{"formula": "Ca3ZnGe5O14", "sg": "No. 150", "xc": "ML-r²SCAN", "vibrational free energy (600 K) [meV/atom]": -45}
{"formula": "Ca7MnGe14As", "sg": "No. 65", "xc": "ML-r²SCAN", "vibrational free energy (600 K) [meV/atom]": -177}
{"formula": "Sc4Zr3O12", "sg": "No. 1", "xc": "ML-r²SCAN", "vibrational free energy (600 K) [meV/atom]": -36}
{"formula": "Cd2MnPdO6", "sg": "No. 87", "xc": "ML-r2SCAN+U", "vibrational free energy (600 K) [meV/atom]": -55}
{"formula": "CuZn2Br6", "sg": "No. 14", "xc": "ML-r²SCAN", "vibrational free energy (600 K) [meV/atom]": -224}
{"formula": "TbAsSe", "sg": "Pnma", "xc": "ML-r²SCAN", "vibrational free energy (600 K) [meV/atom]": -181}
{"formula": "La2BeSiO6", "sg": "No. 225", "xc": "ML-r²SCAN", "vibrational free energy (600 K) [meV/atom]": -23}
{"formula": "FeB4Se7", "sg": "No. 11", "xc": "ML-r2SCAN+U", "vibrational free energy (600 K) [meV/atom]": -84}
{"formula": "Cs2CaPuO6", "sg": "No. 225", "xc": "ML-r²SCAN", "vibrational free energy (600 K) [meV/atom]": -110}
{"formula": "Ca2SiO4", "sg": "R-3", "xc": "ML-r²SCAN", "vibrational free energy (600 K) [meV/atom]": -28}
{"formula": "Hf3FeO7", "sg": "No. 69", "xc": "ML-r2SCAN+U", "vibrational free energy (600 K) [meV/atom]": -56}
{"formula": "CaAu2SnSeS3", "sg": "P1", "xc": "ML-r2SCAN+rVV10", "vibrational free energy (600 K) [meV/atom]": -188}